1. BiCr3(BO3)4 (R32, #155): ML-r²SCAN+U modulus of elasticity 210 GPa